Properties predicted by machine learning for possibly hypothetical materials (not calculations).

* vanadium gallium silicide (V3Ga2Si3) (space group P-1, triclinic): ML-DFT-r2SCAN plasma frequency ωp 2.11 eV
* CoMg4Pd4Rh3Zn4 (space group Cm, monoclinic): ML-DFT-r2SCAN plasma frequency ωp 3.88 eV
* rhodium tantalum telluride (RhTa3Te6) (space group P6_322, hexagonal): ML-DFT-r2SCAN plasma frequency ωp 1.79 eV
* AgAs5Ca3Cu4Sn (space group R3m, rhombohedral): ML-DFT-r2SCAN plasma frequency ωp 2.89 eV
* Ge5Ir2Mg3Ru (space group C2, monoclinic): ML-DFT-r2SCAN plasma frequency ωp 2.27 eV
* intermetallic NbWMo (space group Fmm2, orthorhombic): ML-DFT-r2SCAN plasma frequency ωp 7.44 eV
* Ir3La2MgPdSi3 (space group C2/m, monoclinic): ML-DFT-r2SCAN plasma frequency ωp 3.27 eV
* tantalum beryllium germanide (Ta6BeGe2) (space group P-62m, hexagonal): ML-DFT-r2SCAN plasma frequency ωp 2.76 eV
* intermetallic NiRh5Ga4 (space group P4/mmm, tetragonal): ML-DFT-r2SCAN plasma frequency ωp 3.54 eV
* intermetallic TiW5Ga4 (space group P4/mmm, tetragonal): ML-DFT-r2SCAN plasma frequency ωp 4.60 eV
* Al21La4Ni2Sc2Y6 (space group R3, rhombohedral): ML-DFT-r2SCAN plasma frequency ωp 2.23 eV
* intermetallic Sc2InGa (space group Fm-3m, cubic): ML-DFT-r2SCAN plasma frequency ωp 3.77 eV
* intermetallic Cu3Au2Al4 (space group C2/m, monoclinic): ML-DFT-r2SCAN plasma frequency ωp 6.36 eV
* TiRhIrIn (space group I-4m2): ML-DFT-r2SCAN plasma frequency ωp 4.64 eV
* Ge3Ir4La2Rh (space group P-4m2, tetragonal): ML-DFT-r2SCAN plasma frequency ωp 2.89 eV
* Fe2Pd (space group P-3m1): ML-DFT-r2SCAN plasma energy ħω_p (r2SCAN) 6.59 eV
* intermetallic Sc2VCo3 (space group R-3m, rhombohedral): ML-DFT-r2SCAN plasma frequency ωp 3.88 eV
* intermetallic YPd4Zn (space group P6/mmm, hexagonal): ML-DFT-r2SCAN plasma frequency ωp 4.41 eV
* SrErMn2Ni5 (space group P4/nmm): ML-r2SCAN+U plasma frequency ωp 3.02 eV
* CoInGa (space group P4/nmm): ML-DFT-r2SCAN plasma frequency ωp 4.22 eV
* CoSnP (space group P21/c): ML-DFT-r2SCAN plasma frequency ωp 3.23 eV
* intermetallic Mg2CoPt (space group P4/mmm, tetragonal): ML-DFT-r2SCAN plasma frequency ωp 4.53 eV
* intermetallic ScZrAg6 (space group Imm2, orthorhombic): ML-DFT-r2SCAN plasma frequency ωp 3.68 eV
* ErZr3Al2Fe2 (space group Im-3m): ML-DFT-r2SCAN plasma frequency ωp 2.99 eV